All results below come from a machine-learned surrogate that estimates what the named method would give; none is a calculation or measurement. Some random noise has been added.

Result for the Pd(001)-on-Y₂SiO₅(1̄11) interface carrying Cr impurities at 2.6e14 cm⁻² (remark: not checked against measurements), ML-predicted r2SCAN meta-GGA level, relaxed film-substrate work of separation: 1.2 J/m^2.
For the Bi(0001)/MgB-ended MgB₂(101̄4) interface with 2.00 ML of F (remark: not checked against measurements), the work of separation (relaxed, with the impurity staying on whichever surface gives the lower energy) expected from ML-predicted r2SCAN meta-GGA is about 0.0 J/m^2.
We consider Ir(111) on Ti-ended Ti₂AlN(0001) with P at 0.56 monolayer coverage trapped beneath the film (remark: this method has passed no lab check, and failed one on pairs that react), for which the ML-predicted r2SCAN+rVV10 work of separation after relaxation is 3.1 J/m^2.
The short answer is that the ML-predicted r2SCAN+rVV10 work of separation after relaxation for CoAl(110) in contact with baddeleyite-type ZrO₂(1̄11) across an interface containing an amount of N equivalent to 0.54 ML (remark: this method failed a lab check: a work of adhesion's change between two substrates) is about 1.98 J/m^2.
Note on Na(110) on rock salt-type TaN(001) with 1.7e14 atoms/cm² of H where the two meet (remark: not checked against measurements): relaxed separation energy per unit area with ML-predicted r2SCAN meta-GGA is about 0.67 J/m^2.
Turning to C_As-Si_As in zinc-blende aluminum arsenide (No. 216), the ML-predicted HSE06 hybrid DFT binding energy (positive if they attract) (between neutral defects) amounts to 0.5 eV.
ML-predicted HSE06 hybrid DFT puts the binding energy of the complex (positive = bound) for neutral pair from neutral constituents for Sb on N's site next to interstitial Zr in Si2N2O (Cmc21) at 0.2 eV.
The ML-predicted HSE06 hybrid DFT value of the binding energy (positive if they attract) (between neutral defects) for a carbon–vacancy defect pair (C_O–V_Sr) in tetragonal strontium titanium oxide (I4/mcm, no. 140) is 1.4 eV.
The ML-predicted HSE06 hybrid DFT binding energy (positive if they attract) (between neutral defects) for a substitutional Se impurity at the As site adjacent to a substitutional Si impurity at the As site in CuAu-I ordered InGaAs2 (ordered arrangement of the alloy atoms) is 0.5 eV.
For Pb(111) on B-ended TaB₂(0001) with 8.1 atoms/nm² of H between them (remark: not checked against measurements), we find the ML-predicted r2SCAN meta-GGA work of separation after relaxation to be 0.1 J/m^2.
Note that the ML-predicted r2SCAN meta-GGA segregation energy (negative when the best interface site is more stable than a site inside the semiconductor) for a single W interstitial at the junction of TaGe₂ and Si(110) (remark: an idealized interface) is -2.8 eV.
The ML-predicted r2SCAN meta-GGA result for the work of separation (relaxed, with the impurity staying on whichever surface gives the lower energy) of In(101) on MoB₂(101̄4) with 5.3 H atoms per square nanometre where the two meet (remark: not checked against measurements) is 0.9 J/m^2.
Within the ML-predicted r2SCAN meta-GGA approximation, the dopant segregation energy (positive if the dopant prefers the semiconductor interior to every interface site) for substitutional Mg sitting between the Ta₀.₉Nb₀.₁O₂.₅ film and the Si(100) surface (remark: an idealized interface; a learned potential made the glass) takes the value -2.0 eV.
Using ML-predicted r2SCAN meta-GGA, we find that the segregation energy (minimum dopant energy over interface sites minus its energy within the semiconductor) for Cr on Si(100) with the As_Si substitutional defect at the interface (remark: an idealized interface) is -0.15 eV.
Result for a layer of Au(111) on a substrate of K-ended KMgF₃(001) with 5.3e14 atoms/cm² of O sandwiched between them (remark: this method failed a lab check: a work of adhesion's change between two substrates), ML-predicted r2SCAN+rVV10 level, relaxed adhesion energy (work per area to split the interface, minimized over which surface keeps the impurity): about 0.43 J/m^2.
Method: ML-predicted HSE06 hybrid DFT; property: binding energy (positive if they attract) (between neutral defects); structure: the Co(Si)-Ru(i) complex in zincblende Si0.5Ge0.5 (alloy with ordered site occupancy); value: about 2.0 eV.
The predicted association energy (isolated defects minus complex) for neutral pair from neutral constituents for P on O's site next to interstitial Ta in InGaZnO4 (P2/m, an ordered alloy), using ML-predicted HSE06 hybrid DFT, is 3.0 eV.
Method: ML-predicted r2SCAN meta-GGA; property: interfacial work of separation; structure: the Co(0001)-on-quartz-type SiO₂(0001) interface carrying S at a dose of 1.1e15 cm^-2 (remark: not checked against measurements); value: 0.0 J/m^2.
